Neural-network predictions for real and hypothetical materials:

With ML-r2SCAN with HSE06 band edges, we obtain for V_N in orthorhombic C₇H₃NO₄Zn [Pna2₁] (Δμ at the growth limit of lowest defect ΔH_f) (remark: further charges may be stable) an E_f(q = -1, E_F = E_VBM) of 5.33 eV.
Calculations on Br_S in monoclinic K₃VO₃S [P2₁/m] (Δμ at the growth limit of lowest defect ΔH_f) with ML-r2SCAN with HSE06 band edges (remark: further charges may be stable) yield an E_f(q = -1, E_F = E_VBM) of 5.63 eV.